Machine-learning estimates, not calculations

R-3c LaCuO3(11-20) on P63mc AlN(11-20) was studied in ML-r2SCAN+rVV10 (remark: this method failed a lab check: work of separation), where its work of separation (WoS) equals 2.41 J/m2.

a film of CuAlTe2(110) (I-42d) on CdS(110) (F-43m) was studied in ML-r2SCAN+rVV10, where its work of separation (WoS) equals 1.15 J/m2.